Crystal  Method  Remark  Static relative permittivity
amorphous Zr72W19Y9 oxide  ML-DFT-r2SCAN  a learned potential made the glass  20.4
amorphous Fe81Ga19 oxide  ML-DFT-r2SCAN  a learned potential made the glass  14.3
a-Hf$_{0.65}$Ti$_{0.2}$Al$_{0.15}$O$_{1.925}$  ML-DFT-r2SCAN  a learned potential made the glass  19.2
amorphous Zn46Sb24Sn20W10 oxide  ML-DFT-r2SCAN  a learned potential made the glass  14.7
amorphous N91B9 oxynitride with 25% N  ML-DFT-r2SCAN  a learned potential made the glass  6.34
a-Al$_{0.5}$B$_{0.43}$Si$_{0.07}$O$_{1.535}$  ML-DFT-r2SCAN  a learned potential made the glass  5.82
a-Zr$_{0.83}$Y$_{0.17}$O$_{1.915}$  ML-DFT-r2SCAN  a learned potential made the glass  23.2
a-BWAlO$_{x}$N$_{y}$ (B:W:Al = 40:31:29, O:N = 83:17)  ML-DFT-r2SCAN  a learned potential made the glass  7.45
amorphous Al$_{0.38}$In$_{0.38}$Ta$_{0.24}$ alloy  ML-DFT-r2SCAN  a learned potential made the glass  18.7
a-Ge$_{0.77}$Ga$_{0.23}$O$_{1.885}$  ML-DFT-r2SCAN  a learned potential made the glass  6.87
a-SiBO$_{x}$N$_{y}$ (Si:B = 62:38, O:N = 44:56)  ML-DFT-r2SCAN  a learned potential made the glass  5.57
amorphous Zn59Si17Se18Sn6 oxide  ML-DFT-r2SCAN  a learned potential made the glass  10.4
a-Ti$_{0.64}$Ga$_{0.24}$In$_{0.12}$O$_{1.82}$  ML-DFT-r2SCAN  a learned potential made the glass  22.9
amorphous Ta77Zr23 oxide  ML-DFT-r2SCAN  a learned potential made the glass  19.8
a-Ti$_{0.6}$Hf$_{0.4}$O$_{2}$  ML-DFT-r2SCAN  a learned potential made the glass  25.1
a-Hf$_{0.68}$La$_{0.23}$Si$_{0.09}$O$_{1.885}$  ML-DFT-r2SCAN  a learned potential made the glass  18.9
amorphous Ge24P8Te61Ag7  ML-DFT-r2SCAN  a learned potential made the glass  30.1
a-Ge$_{0.07}$As$_{0.09}$Te$_{0.84}$  ML-DFT-r2SCAN  a learned potential made the glass  33.4
a-P$_{0.63}$Zn$_{0.24}$Si$_{0.13}$O$_{2.075}$  ML-DFT-r2SCAN  a learned potential made the glass  5.52
a-Al$_{0.69}$Si$_{0.19}$B$_{0.12}$O$_{1.595}$  ML-DFT-r2SCAN  a learned potential made the glass  6.92
a-In$_{0.04}$Ge$_{0.54}$Se$_{0.42}$  ML-DFT-r2SCAN  a learned potential made the glass  22.9
amorphous Sb19Ge27S54  ML-DFT-r2SCAN  a learned potential made the glass  15.3
amorphous Ta77W23 oxide  ML-DFT-r2SCAN  a learned potential made the glass  17.4
non-crystalline Ta21.8Ba11.8O66.4  ML-DFT-r2SCAN  a learned potential made the glass  15.0
a-Hf$_{0.68}$Ti$_{0.24}$Ge$_{0.08}$O$_{2}$  ML-DFT-r2SCAN  a learned potential made the glass  19.8
a-Ge$_{0.22}$Se$_{0.54}$S$_{0.24}$  ML-DFT-r2SCAN  a learned potential made the glass  6.72
a-Ge$_{0.24}$Te$_{0.24}$S$_{0.52}$  ML-DFT-r2SCAN  a learned potential made the glass  9.3
a-Zn$_{0.59}$Ca$_{0.28}$W$_{0.13}$O$_{1.26}$  ML-DFT-r2SCAN  a learned potential made the glass  14.2
amorphous Si92W8 at 2.395 g/cm³  ML-DFT-r2SCAN  a learned potential made the glass  18.2
amorphous Ge21Si38Se41  ML-DFT-r2SCAN  a learned potential made the glass  11.7
amorphous Si57Fe43 oxide  ML-DFT-r2SCAN  a learned potential made the glass  6.32
amorphous La65Ti24Si11 oxide  ML-DFT-r2SCAN  a learned potential made the glass  22.4